# Values estimated by a neural network for real and hypothetical materials (not first-principles results)

compound & symmetry & system & theory & remark & (+/0) donor level above the valence band [eV] \\
\hline
Sr2Bi2O5 & P21/c & Bi vacancy & ML-hybrid DFT (HSE06) & further charges may be stable & 0.80 \\